{"formula": "Rb6UBr4N10", "sg": "P42/nbc", "xc": "ML-DFT-HSE06", "high-frequency dielectric constant ε_∞": 2.83}
{"formula": "tetragonal zirconium germanate (ZrGeO4)", "sg": "#141", "case": "neutral germanium vacancy, germanium chemical potential at its upper limit", "xc": "ML-DFT-r2SCAN", "energy of formation [eV]": 10.14}